Surrogate-model predictions

- orthorhombic CoGe₂(110)/orthorhombic NbB(010): ML-r²SCAN+rVV10 work of separation per unit area 4.5 J m⁻²
- B-terminated TiB₂(0001) covered by Re(0001): ML-r²SCAN+rVV10 (remark: this method has passed no lab check, and failed one on pairs that react) interface separation energy 5.5 J m⁻²
- tetragonal Mo₃B₂(110)/hexagonal Na₃P(10-10): ML-r²SCAN+rVV10 (remark: this method failed a lab check: work of separation) work of separation per unit area 2.2 J m⁻²
- In(101) on Ta2Si(112) (CuAl2 structure): ML-r²SCAN+rVV10 (remark: this method has passed no lab check, and failed one on pairs that react) interface separation energy 2.3 J m⁻²